ML-r²SCAN+rVV10 predicts that the Co(0001)–rutile-structured TiO₂(100) interface (remark: this method failed a lab check) has a work of separation of 1.08 J m⁻².

ML-r²SCAN+rVV10 predicts that the V(110)–Sr-terminated SrHfO₃(101) interface (remark: this method failed a lab check) has a work of separation of 1.48 J m⁻².